Note: every value here is a machine-learned estimate of the named method's result; none was calculated or measured. Some random noise has been added.

The table lists the ML-r2SCAN+rVV10 work of separation (relaxed, with the impurity staying on whichever surface gives the lower energy) for the Co(0001)/TaN-terminated Ta2N(-12-11) interface after the addition of a sheet density of 6.9e14 phosphorus atoms per cm² (remark: this method has passed no lab check, and failed one on pairs that react) as about 3.34 J m-2.
ML-r2SCAN+rVV10 puts the interfacial work of separation (both surfaces relaxed, impurity retained by the one that binds it more strongly) for a layer of Ce(001) on a substrate of Zr-terminated ZrB2(0001) with nitrogen at 1.20 monolayer coverage sandwiched between them (remark: this method has passed no lab check, and failed one on pairs that react) at about 4.3 J m-2.
Question: For the Ag(111)/TiN(001) interface with 10.2 atoms of nitrogen per square nanometre (remark: this method has passed no lab check, and failed one on pairs that react), what is the relaxed work of adhesion in ML-r2SCAN+rVV10? Answer: 0.3 J m-2.
We consider a film of Pb(001) on Ta-terminated TaB2(0001) with manganese at an areal density of 5.1 nm^-2 at the interface (remark: not checked against measurements), for which the ML-r2SCAN meta-GGA film-substrate work of separation (including relaxation, with the impurity remaining on the surface where it is more stable) is about 2.30 J m-2.
ML-r2SCAN+rVV10 predicts the impurity-modified work of separation for the NiAl(110)-on-VSi2(11-21) interface carrying 4.8e14 atoms/cm² of manganese (remark: this method has passed no lab check, and failed one on pairs that react) to be 3.2 J m-2.
The ML-r2SCAN+rVV10 prediction for the impurity-modified work of separation of the NiAl(110)/Al-terminated Ti2AlC(0001) junction incorporating 9.0 atoms of chlorine per square nanometre (remark: this method has passed no lab check, and failed one on pairs that react) is about 0.38 J m-2.
The entry for an interface holding 11.9 atoms/nm² of hydrogen between Ni(001) and BiOCl(001) (remark: not checked against measurements) records the ML-r2SCAN meta-GGA interfacial work of separation as 0.16 J m-2.
In ML-r2SCAN+rVV10, the relaxed adhesion energy (work per area to split the interface, minimized over which surface keeps the impurity) associated with the Rh(111)/LiGaO2(010) interface after the addition of fluorine at an areal density of 10.0 nm^-2 (remark: this method failed a lab check: a work of adhesion's change between two substrates) is about 1.3 J m-2.
For LaScO3(100) covered first with sulfur at 0.14 monolayer coverage and then with Zn(0001) (remark: not checked against measurements), the separation energy per unit area (after relaxation, impurity kept on the side that minimizes the energy) expected from ML-r2SCAN meta-GGA is 0.70 J m-2.
